Surrogate-model predictions

{"formula": "PtSn(10-11)/Sn(110) junction", "xc": "surrogate r2SCAN+rVV10", "work of separation [J/m^2]": 2.23}